tetragonal ordered ZrSn₀.₅Si₀.₅Te (P4̄m2); ML-r2SCAN; free-carrier plasma frequency 2.54 eV
tetragonal Cd₂Ag₂GeSe₅ (I4̄); ML-r2SCAN (remark: without LO-TO splitting); highest optical phonon frequency at Γ 257 1/cm
rhombohedral Pd₈GeSb₃S₄ (R3̄m); ML-r2SCAN+rVV10; free-carrier plasma frequency 3.63 eV
tetragonal Lu₂PoTe₂ (I4/mmm); ML-r2SCAN; estimated Eg 0.60 eV
YIn on Ge(111); ML-r2SCAN with HSE06 band edges (remark: this method failed a lab check); Schottky barrier height for electrons 0.42 eV
silver, dilute-limit Ni incorporation; ML-r2SCAN; enthalpy of dissolution of the solute from its elemental form 0.94 eV
a-SiO₂/a-HfO₂ heterostructure with a ternary oxide interlayer of 75 cation% Ti and 25 cation% Tc; ML-r2SCAN (remark: a learned potential made the glass; this method failed a lab check; the HfO2 is largely crystalline); Vth change -0.243 V
film of vanadium nitride (100) on holmium(0001), lattice match 2; ML-r2SCAN+rVV10 (remark: this method failed a lab check); work of separation 2.95 J/m^2
monoclinic calcium peroxide(101̄) (C2/c), from the bulk band edges; ML-HSE06; ionization potential (IP) 6.15 eV
hexagonal tungsten molybdenum selenide W₁₇MoSe₃₆ (P6̄m2); ML-HSE06+D3; estimated Eg 1.28 eV
largely disordered Zr₃W on a zirconia substrate; ML-r2SCAN (remark: a learned potential made the glass; this method failed a lab check); effective work function 3.62 eV
graphite/single-layer palladium diselenide; ML-r2SCAN+rVV10; unrelaxed work of adhesion 0.33 J/m^2
monoclinic ordered Rb₀.₅Li₃.₅SiO₄ (C2/m); ML-vdW-DF-cx; enthalpy of formation -2.46 eV atom⁻¹
palladium(001) on top of magnesium fluoride (101); ML-r2SCAN+rVV10 with HSE06 band edges; Schottky barrier height for electrons 3.79 eV
tetragonal intermetallic Au₄CoCu (P4/mmm); ML-r2SCAN; enthalpy of formation 0.07 eV atom⁻¹
NdMoO4Br (P-1), Se on Br's site; ML-HSE06 (remark: further charges may be stable; 4f levels left out); E(0/-) - E_VBM 1.87 eV